Predictions of a model fitted to DFT (not simulated directly)

Al$_{2}$BiCrO$_{6}$ (C2/c, monoclinic); ML-r2SCAN+U; electron band mass: 2.2 m_e